Machine-learning estimates, not calculations

surrogate hybrid DFT (HSE06) run on monoclinic hafnia (P21/c), Cd_Hf-Cu_i pair finished: binding energy (positive if they attract) (Cd_Hf(-2) + Cu_i(+1) → Cd_Hf–Cu_i(-1)) = 0.96 eV
estimated hybrid DFT (HSE06) run on monoclinic zirconium dioxide, Ga_O-O_i pair finished: binding energy (positive if they attract) (Ga_O(+1) + O_i(-2) → Ga_O–O_i(-1)) = 2.18 eV
ML-hybrid DFT (HSE06) run on α-aluminum oxide (R-3c), Li_i-Mn_i pair finished: binding energy (positive if they attract) (Li_i(+1) + Mn_i(+1) → Li_i–Mn_i(+2)) = -0.11 eV
estimated hybrid DFT (HSE06) run on 4H-silicon carbide (P63mc), Cl_Si-Pt_Si pair finished: binding energy (positive if they attract) (Cl_Si(+3) + Pt_Si(0) → Cl_Si–Pt_Si(+3)) = 0.44 eV
ML-estimated hybrid DFT (HSE06) run on c-boron arsenide, In_B-Si_B pair finished: binding energy (positive if they attract) (In_B(0) + Si_B(+1) → In_B–Si_B(+1)) = -0.1 eV
estimated hybrid DFT (HSE06) run on cubic yttria, complex formed by a C atom occupying an O lattice site and vanadium in an interstitial position (remark: shallow levels aren't counted) finished: transition level above valence band (+2/+1) = 2.54 eV
ML-DFT (r2SCAN) run on aluminum nitride (P63mc), V_N-mediated S_N diffusion, wurtzite, q = 0 finished: migration barrier = 5.1 eV
ML-estimated DFT (r2SCAN) run on germania (P42/mnm), diffusion of interstitial As, rutile, q = +3 finished: migration barrier = 1.78 eV
surrogate hybrid DFT (HSE06) run on IGZO (P2/m), Al_In-Nb_Zn pair, ordered alloy structure finished: binding energy (positive if they attract) (Al_In(0) + Nb_Zn(+2) → Al_In–Nb_Zn(+2)) = 0.09 eV
ML-hybrid DFT (HSE06) run on diamond cubic Si (Fd-3m), Te on Si's site next to interstitial Li (remark: shallow levels aren't counted) finished: transition level above valence band (+2/+1) = 0.34 eV
estimated DFT (r2SCAN) run on calcium fluoride (Fm-3m), V_Ca-mediated K_Ca diffusion, fluorite-type, q = -3 finished: migration barrier = 2.36 eV
ML-estimated hybrid DFT (HSE06) run on beta-silicon nitride, B_Si-Sn_Si pair finished: binding energy (positive if they attract) (B_Si(-1) + Sn_Si(-2) → B_Si–Sn_Si(-3)) = -0.59 eV
estimated hybrid DFT (HSE06) run on zinc-blende Si0.5Ge0.5, Al_Ge-F_Ge pair, ordered alloy structure finished: binding energy (positive if they attract) (Al_Ge(-1) + F_Ge(+1) → Al_Ge–F_Ge(0)) = 0.82 eV
estimated hybrid DFT (HSE06) run on rutile (titanium dioxide), V_O-Mn_i pair finished: binding energy (positive if they attract) (v_O(+2) + Mn_i(+3) → v_O–Mn_i(+5)) = 0.24 eV
ML-estimated hybrid DFT (HSE06) run on wurtzite zinc oxide, Al_Zn-Se_O pair finished: binding energy (positive if they attract) (Al_Zn(+1) + Se_O(0) → Al_Zn–Se_O(+1)) = -0.19 eV
estimated hybrid DFT (HSE06) run on Si2N2O (Cmc21), Hf migration by the interstitial mechanism, orthorhombic, charge +4 finished: migration barrier = 1.52 eV